{"compound": "Pt₃Ga/gallium nitride (101̄0)", "method": "ML-r2SCAN", "specific interface energy γi [J/m²]": 1.18}
{"compound": "MgGa2 on Ge(110)", "method": "ML-r2SCAN", "specific interface energy γi [J/m²]": 0.57}
{"compound": "gold diantimonide/α-Ga₂O₃(0001)", "method": "ML-r2SCAN", "specific interface energy γi [J/m²]": 1.32}
{"compound": "WC on GaN(000-1)", "method": "ML-r2SCAN", "specific interface energy γi [J/m²]": 2.36}
{"compound": "Ir on N-terminated diamond(001)", "method": "ML-r2SCAN", "specific interface energy γi [J/m²]": 4.69}
{"compound": "ScIr₂/AlGaAs₂(001)", "method": "ML-r2SCAN", "specific interface energy γi [J/m²]": 0.42}
{"compound": "Ni₅Ga₃/diamond(001)", "method": "ML-r2SCAN", "specific interface energy γi [J/m²]": 3.86}
{"compound": "VPt₃/indium phosphide (001)", "method": "ML-r2SCAN", "specific interface energy γi [J/m²]": 0.32}
{"compound": "AuIn₂/diamond(001)", "method": "ML-r2SCAN", "specific interface energy γi [J/m²]": 4.65}
{"compound": "TiSi2 on SiGe(110)", "method": "ML-r2SCAN", "specific interface energy γi [J/m²]": 1.45}
{"compound": "trinickel silicide/In₂AsP(001)", "method": "ML-r2SCAN", "specific interface energy γi [J/m²]": 1.07}
{"compound": "Zr₂Pd/H-terminated diamond(110)", "method": "ML-r2SCAN", "specific interface energy γi [J/m²]": 0.69}
{"compound": "Au₃Cu/boron arsenide (110)", "method": "ML-r2SCAN", "specific interface energy γi [J/m²]": 1.26}
{"compound": "YIr₂/gallium nitride (101̄0)", "method": "ML-r2SCAN", "specific interface energy γi [J/m²]": 1.17}
{"compound": "potassium/AlGaN₂(101̄0)", "method": "ML-r2SCAN", "specific interface energy γi [J/m²]": 1.58}
{"compound": "Ru2Si on AlP(001)", "method": "ML-r2SCAN", "specific interface energy γi [J/m²]": 0.96}